Values estimated by a neural network for real and hypothetical materials (not simulated directly):

Calculations on glassy Ga-As (36 at.% As, balance Ga) with ML-r2SCAN+D3 (remark: a learned potential made the glass) yield a form. energy of -0.4 eV per atom.
With ML-DFT (r2SCAN), we obtain for Si-Ta-O glass (cation ratio Si:Ta = 93:7) (remark: a learned potential made the glass) a form. energy of -2.9 eV per atom.
Calculations on Se-S-Ge glass (21 at.% S and 19 at.% Ge, balance Se) with ML-r2SCAN+D3 (remark: a learned potential made the glass) yield a form. energy of -0.1 eV per atom.
Calculations on lanthanum tellurium aluminum tantalum oxide glass (La0.43Te0.31Al0.18Ta0.08O1.735) with ML-DFT (r2SCAN) (remark: a learned potential made the glass) yield a form. energy of -2.8 eV per atom.
With ML-r2SCAN+D3, we obtain for Se-As-Ga glass (21 at.% As and 9 at.% Ga, balance Se) (remark: a learned potential made the glass) a form. energy of -0.1 eV per atom.
With ML-r2SCAN+D3, we obtain for Ga-Te glass (44 at.% Te, balance Ga) (remark: a learned potential made the glass) a form. energy of -0.3 eV per atom.
Calculations on titanium silicon tantalum oxide glass (Ti0.47Si0.28Ta0.25O2.125) with ML-DFT (r2SCAN) (remark: a learned potential made the glass) yield a form. energy of -2.9 eV per atom.
Calculations on S-As-Se glass (31 at.% As and 29 at.% Se, balance S) with ML-r2SCAN+D3 (remark: a learned potential made the glass) yield a form. energy of 0.0 eV per atom.
Calculations on (Ga0.54Al0.46)2O3 glass with ML-DFT (r2SCAN) (remark: a learned potential made the glass) yield a form. energy of -2.6 eV per atom.
With ML-DFT (r2SCAN), we obtain for aluminum tantalum magnesium titanium oxide glass (Al0.57Ta0.32Mg0.08Ti0.03O1.795) (remark: a learned potential made the glass) a form. energy of -3.0 eV per atom.
Calculations on S-Se-Ge-Si glass (17 at.% Se, 10 at.% Ge and 5 at.% Si, balance S) with ML-r2SCAN+D3 (remark: a learned potential made the glass) yield a form. energy of -0.1 eV per atom.
Calculations on yttrium strontium oxide glass (Y0.72Sr0.28O1.36) with ML-DFT (r2SCAN) (remark: a learned potential made the glass) yield a form. energy of -3.3 eV per atom.
Calculations on amorphous Si84Sr16 oxynitride with 19% N with ML-DFT (r2SCAN) (remark: a learned potential made the glass) yield a form. energy of -2.6 eV per atom.
With ML-DFT (r2SCAN), we obtain for Si30.7Ta3.6Sc1.4O48.3N16.1 glass (remark: a learned potential made the glass) a form. energy of -2.4 eV per atom.
With ML-r2SCAN+D3, we obtain for S-Ga-Mn-As glass (20 at.% Ga, 18 at.% Mn and 15 at.% As, balance S) (remark: a learned potential made the glass) a form. energy of -0.6 eV per atom.
Calculations on Si-La-Ti-O glass (cation ratio Si:La:Ti = 76:16:8) with ML-DFT (r2SCAN) (remark: a learned potential made the glass) yield a form. energy of -3.1 eV per atom.